A fitted model's guesses for real and hypothetical materials (not calculations):

Rh₆Mg₅Ge [No. 225] was studied in ML-DFT-r2SCAN, where its optical dielectric constant (real part, 633 nm) equals -3.
Within ML-DFT-r2SCAN, ZrPt₂Cu [No. 59] is found to have an optical dielectric constant (real part, 633 nm) of 6.
Within ML-DFT-r2SCAN, Sc₂Pt₂Sr₃ [No. 12] is found to have an optical dielectric constant (real part, 633 nm) of -5.
Within ML-DFT-r2SCAN, Sr₂ScAu [No. 63] is found to have an optical dielectric constant (real part, 633 nm) of -7.
Within ML-DFT-r2SCAN, CuPdZn₁₁ [No. 12] is found to have an optical dielectric constant (real part, 633 nm) of -18.
ScIn2S4 [R-3m] was studied in ML-r²SCAN+rVV10, where its optical dielectric constant (real part, 633 nm) equals 5.
YSc₂Pd₇Au [No. 55] was studied in ML-DFT-r2SCAN, where its optical dielectric constant (real part, 633 nm) equals 10.
Within ML-DFT-r2SCAN, CuTi2MgIr2 [P-3m1] is found to have an optical dielectric constant (real part, 633 nm) of 5.
Within ML-DFT-r2SCAN, CaPd₆Si₂ [No. 123] is found to have an optical dielectric constant (real part, 633 nm) of -8.
Ta₆Fe₂Pt₂₁Rh₇ [No. 1] was studied in ML-DFT-r2SCAN, where its optical dielectric constant (real part, 633 nm) equals 3.
Within ML-DFT-r2SCAN, V₅GaCo₄ [No. 123] is found to have an optical dielectric constant (real part, 633 nm) of 10.
Within ML-DFT-r2SCAN, Hf2NiB2 [Immm] is found to have an optical dielectric constant (real part, 633 nm) of 1.